La0.5Bi0.5LuO3/BiIn0.5Y0.5O3 on BiIn0.5Y0.5O3(001)
functional: an ML model of a dielectric-dependent hybrid + SOC
remark: this method failed a lab check
CBO (second layer relative to the first layer): -0.26 eV

Ba0.5Ca0.5TiO3/CaZrO3 interface, coherently strained to (001)-oriented PbZr0.5Ge0.5O3
functional: an ML model of a dielectric-dependent hybrid + SOC
remark: this method failed a lab check
CBO (second layer relative to the first layer): 2.11 eV

Sr0.5Ca0.5SnO3/BaSn0.25Ti0.75O3 on Ba0.5Sr0.5HfO3(001)
functional: an ML model of a dielectric-dependent hybrid + SOC
remark: this method failed a lab check
CBO (second layer relative to the first layer): -0.12 eV

Sr0.5Pb0.5TiO3/NaSbO3 on LaGaO3(001)
functional: an ML model of a dielectric-dependent hybrid + SOC
remark: this method failed a lab check
CBO (second layer relative to the first layer): -1.10 eV

KNbO3/BiInO3 on SrTiO3(001)
functional: an ML model of a dielectric-dependent hybrid + SOC
remark: this method failed a lab check
CBO (second layer relative to the first layer): 1.46 eV

β-Al0.25In0.25Ga1.5O3/β-Al0.5Ga1.5O3 on β-Al1.25In0.5Ga0.25O3(−201)
functional: an ML model of a dielectric-dependent hybrid + SOC
remark: this method failed a lab check
CBO (second layer relative to the first layer): 0.18 eV

β-Al1.5Ga0.5O3/β-Ga2O3 on β-Al1.5Ga0.5O3(−201)
functional: an ML model of a dielectric-dependent hybrid + SOC
remark: this method failed a lab check
CBO (second layer relative to the first layer): -1.35 eV

K0.5Na0.5TaO3/AgNbO3 on SrSnO3(001)
functional: an ML model of a dielectric-dependent hybrid + SOC
remark: this method failed a lab check
CBO (second layer relative to the first layer): -0.72 eV

NaTa0.25Sb0.75O3/Sr0.5Pb0.5SnO3 interface, coherently strained to (001)-oriented SrTiO3
functional: an ML model of a dielectric-dependent hybrid + SOC
remark: this method failed a lab check
CBO (second layer relative to the first layer): 0.45 eV

CaSn0.25Ti0.75O3/LaAl0.25Sc0.75O3 interface, coherently strained to (001)-oriented PbHf0.25Ti0.75O3
functional: an ML model of a dielectric-dependent hybrid + SOC
remark: this method failed a lab check
CBO (second layer relative to the first layer): 2.43 eV

β-(In0.125Ga0.875)2O3/β-AlIn0.25Ga0.75O3 interface, coherently strained to (010)-oriented β-Al0.25In0.25Ga1.5O3
functional: an ML model of a dielectric-dependent hybrid + SOC
remark: this method failed a lab check
CBO (second layer relative to the first layer): 0.82 eV

Sr0.5Pb0.5TiO3/CaZr0.5Sn0.5O3 interface, coherently strained to (001)-oriented SrZr0.5Hf0.5O3
functional: an ML model of a dielectric-dependent hybrid + SOC
remark: this method failed a lab check
CBO (second layer relative to the first layer): 2.27 eV

La0.5Bi0.5Ga0.75In0.25O3/LaGaO3 interface, coherently strained to (001)-oriented AgNbO3
functional: an ML model of a dielectric-dependent hybrid + SOC
remark: this method failed a lab check
CBO (second layer relative to the first layer): 0.90 eV

SrTiO3/K0.5Na0.5Ta0.25Nb0.75O3 on KTaO3(001)
functional: an ML model of a dielectric-dependent hybrid + SOC
remark: this method failed a lab check
CBO (second layer relative to the first layer): -0.47 eV

SrSn0.25Ti0.75O3/PbZrO3 interface, coherently strained to (001)-oriented AgTaO3
functional: an ML model of a dielectric-dependent hybrid + SOC
remark: this method failed a lab check
CBO (second layer relative to the first layer): 0.50 eV

β-Al0.25In0.25Ga1.5O3/β-Al1.25In0.5Ga0.25O3 interface, coherently strained to (010)-oriented β-Ga2O3
functional: an ML model of a dielectric-dependent hybrid + SOC
remark: this method failed a lab check
CBO (second layer relative to the first layer): 0.41 eV

β-(Al0.75In0.25)2O3/β-Al0.5In0.5GaO3 interface, coherently strained to (010)-oriented β-Ga2O3
functional: an ML model of a dielectric-dependent hybrid + SOC
remark: this method failed a lab check
CBO (second layer relative to the first layer): -0.93 eV

β-AlIn0.25Ga0.75O3/β-In0.25Ga1.75O3 on β-Al0.5Ga1.5O3(010)
functional: an ML model of a dielectric-dependent hybrid + SOC
remark: this method failed a lab check
CBO (second layer relative to the first layer): -0.88 eV

PbZrO3/Ba0.5Pb0.5HfO3 interface, coherently strained to (001)-oriented NdScO3
functional: an ML model of a dielectric-dependent hybrid + SOC
remark: this method failed a lab check
CBO (second layer relative to the first layer): 0.31 eV

β-Al0.5In0.25Ga1.25O3/β-Al0.75In0.25GaO3 on β-Al0.25Ga1.75O3(−201)
functional: an ML model of a dielectric-dependent hybrid + SOC
remark: this method failed a lab check
CBO (second layer relative to the first layer): 0.26 eV

PbZrO3/SrSn0.5Ti0.5O3 interface, coherently strained to (001)-oriented BiAl0.75Lu0.25O3
functional: an ML model of a dielectric-dependent hybrid + SOC
remark: this method failed a lab check
CBO (second layer relative to the first layer): 0.74 eV

β-(Al0.625Ga0.375)2O3/β-(Al0.75In0.25)2O3 interface, coherently strained to (001)-oriented β-In0.25Ga1.75O3
functional: an ML model of a dielectric-dependent hybrid + SOC
remark: this method failed a lab check
CBO (second layer relative to the first layer): -0.18 eV

La0.5Bi0.5InO3/BaTiO3 interface, coherently strained to (001)-oriented BaHf0.75Sn0.25O3
functional: an ML model of a dielectric-dependent hybrid + SOC
remark: this method failed a lab check
CBO (second layer relative to the first layer): -1.32 eV

BiScO3/LaAlO3 interface, coherently strained to (001)-oriented AgNbO3
functional: an ML model of a dielectric-dependent hybrid + SOC
remark: this method failed a lab check
CBO (second layer relative to the first layer): 0.93 eV